These calculated values have been blurred a little, so none is exact.

Approximate r2SCAN (VASP, on a learned potential's structure, cutoff ev: 450, grain ang: 13.5, mesh ang: 32, relaxed ang: 9) puts the segregation energy normalised per defect for a 2-fold supercell of the Σ5(210) GB in Cu containing C at interstitial position 3 at -1.1 eV.
The approximate r2SCAN value of the segregation energy normalised per defect for a Σ = 3 (112) boundary in molybdenum with one S_Mo per 2× cell at the site of large free volume is -0.91 eV.
Our approximate r2SCAN (VASP, on a learned potential's structure, mesh ang: 45) estimate of the segregation energy normalised per defect for a (10-11) grain boundary in Ru with O for its tight atom is -1.77 eV.
The predicted segregation energy normalised per defect for a Σ5(210) grain boundary in Cu with C in hole 1 and S for its roomy atom, using approximate r2SCAN (Ansatz, relaxing), is about -0.71 eV.
Checked the approximate r2SCAN (Ansatz, on a learned potential's structure, mesh ang: 32) segregation energy normalised per defect for a Σ5(310) grain boundary in copper with sulfur segregated to interstitial site 1 and got -0.7 eV.
